Surrogate-model predictions

According to ML-HSE06, the Ta_Hf-Fe_i complex in o-hafnium oxide (Pca21) (remark: shallow levels aren't counted) has a (4-/3-) CTL above the VBM of 5.62 eV.
At the ML-predicted HSE06 level, the Ca_Al-Li_Al complex in α-alumina (remark: shallow levels aren't counted) shows a (1-/0) CTL above the VBM of 1.41 eV.
According to ML-predicted HSE06, the C_Si-Cl_i complex in 4H-silicon carbide (remark: shallow levels aren't counted) has a (1-/1+) CTL above the VBM of 2.7 eV.